# Learned estimates of DFT results for possibly hypothetical materials (not simulated directly)

Calculations on amorphous Mg56Hf27Zn17 oxide with ML-r²SCAN (remark: a learned potential made the glass) yield a dielectric constant κ (static) of 13.8.
With ML-r²SCAN, we obtain for amorphous silicon-nitrogen-oxygen-hydrogen (46 at.% Si, 19 at.% N, 10 at.% O and 25 at.% H, 2.627 g/cm3) (remark: a learned potential made the glass) a dielectric constant κ (static) of 10.4.
Calculations on amorphous indium-gallium-germanium (41 at.% In, 39 at.% Ga and 20 at.% Ge) with ML-r²SCAN (remark: a learned potential made the glass) yield a dielectric constant κ (static) of 24.5.
Calculations on amorphous Ta-doped SiO₂ (10 cation % Ta) with ML-r²SCAN (remark: a learned potential made the glass) yield a dielectric constant κ (static) of 4.46.